Predictions of a model fitted to DFT for real and hypothetical materials (not calculations).

With ML-r2SCAN meta-GGA, we obtain for CaCoGe in C2221 (remark: without LO-TO splitting) an ω_max(Γ) of 281 cm⁻¹. With ML-r2SCAN meta-GGA, we obtain for a neutral missing oxygen atom in CaNi2(AsO4)2 in R-3 (μ_O at the O-rich limit) an energy of formation of 2.19 eV. With ML-r2SCAN meta-GGA, we obtain for Sc2TcZn in Fm-3m an estimated E_gap of 0.00 eV. Calculations on amorphous C56Si38Au6 at 2.423 g/cm³ with ML-r2SCAN+rVV10 (remark: a learned potential made the glass) yield a per-atom formation energy of 0.40 eV/atom. With ML-r2SCAN+rVV10, we obtain for BeIn3AsS4 in P1 a modulus of rigidity of 24.4 GPa. Calculations on the interface between Zr3In and InAs(110) with ML-r2SCAN with HSE06 band edges (remark: this method failed a lab check) yield an electron barrier height of -0.50 eV. With ML-r2SCAN+rVV10, we obtain for Y7Hg10Po2Te8 in P3m1 a ΔEf of -0.91 eV/atom. With ML-HSE06 hybrid DFT, we obtain for BeGeAs2 in P21 a ΔEf of -0.18 eV/atom. Calculations on a neutral missing arsenic atom in MgPtAs in I41md (μ_As at the As-rich limit) with ML-r2SCAN meta-GGA yield an energy of formation of 1.75 eV. With ML-r2SCAN meta-GGA, we obtain for a film of Re3Mn on a-HfSiO4, with 7 O/nm² at the interface (remark: a learned potential made the glass; this method failed a lab check) an eWF of 5.15 eV. With ML-r2SCAN meta-GGA, we obtain for a neutral missing copper atom in La3Zr2Ti3Cu4Ru2 in R3m (μ_Cu at the Cu-rich limit) an energy of formation of 1.02 eV. With ML-r2SCAN+U, we obtain for ordered Ba1.875Ca0.125CuO3 in C2 a mh of 2.38 m₀. With ML-r2SCAN meta-GGA, we obtain for amorphous Si44H29N27 at 2.516 g/cm³ (remark: a learned potential made the glass) a total dielectric constant (electronic + ionic) of 10.0. Calculations on a neutral missing niobium atom in Nb3Ru in Pm-3n (μ_Nb at the Nb-rich limit) with ML-r2SCAN meta-GGA yield an energy of formation of 3.19 eV. Calculations on K2SrTe2 (010) in Ibam with ML-r2SCAN+rVV10 yield an IP of 4.31 eV. With ML-DFT (PBEsol), we obtain for Eu2Ti3GaTeO10 in R3m a modulus of rigidity of 57 GPa. With ML-HSE06 hybrid DFT, we obtain for SrIn2O4 in P6322 an estimated E_gap of 2.75 eV. With ML-r2SCAN+rVV10, we obtain for Ba4SbAsI2 in P2/m a mh of 1.62 m₀. Calculations on NaGe2N3 (010) in Cmc21 (from the bulk band edges) with ML-HSE06 hybrid DFT yield an IP of 5.79 eV. With ML-r2SCAN meta-GGA, we obtain for a neutral missing erbium atom in Er2RhB3 in P63/mmc (μ_Er at the Er-rich limit) an energy of formation of 3.17 eV. With ML-r2SCAN meta-GGA, we obtain for SrPbGeO5 in C2/c a mh of 2.61 m₀. Calculations on germanium-site aluminum in Lu2Ge2O7 in C2/c with ML-r2SCAN with HSE06 band edges (remark: further charges may be stable) yield a (+1/0) CTL above the VBM of 0.66 eV. With ML-HSE06 with spin–orbit coupling, we obtain for the interface of CdSe with CdS0.25Se0.6875Te0.0625 (substrate: ZnTe(001)) (remark: this method failed a lab check) a VBO (CdSe relative to CdS0.25Se0.6875Te0.0625) of -0.02 eV. Calculations on amorphous 71.8TiO2–24.4Ta2O5–3.8Bi2O3 (mol%) with ML-r2SCAN+rVV10 (remark: a learned potential made the glass) yield a mass density of 5.96 g/cm^3. Calculations on α-Al(100) on a tetragonal NaMgAs(001) substrate with ML-r2SCAN+rVV10 with HSE06 band edges (remark: this method failed a lab check) yield an electron barrier height of 1.21 eV. With ML-r2SCAN meta-GGA, we obtain for Sc7Ni6 in R-3m a modulus of rigidity of 40.9 GPa. With ML-r2SCAN meta-GGA, we obtain for CsInTe2 in I-42d an estimated E_gap of 1.78 eV. With ML-r2SCAN meta-GGA, we obtain for a film of MoTa on a-ZrO2 (remark: a learned potential made the glass; this method failed a lab check) an eWF of 3.97 eV. With ML-r2SCAN+D3, we obtain for amorphous Sb11Si13Se67Te9 (remark: a learned potential made the glass) a ΔE_form of -0.17 eV/atom. With ML-r2SCAN meta-GGA, we obtain for Sc8Sn5P in P-31m a Drude plasma frequency of 1.68 eV. Calculations on Pr4Cu3Bi8 in P-42m with ML-r2SCAN meta-GGA yield a modulus of rigidity of 29.3 GPa. Calculations on K2Sc2SnSe6 (001) in C2/m with ML-r2SCAN+rVV10 yield a surface energy per unit area of 0.41 J m-2.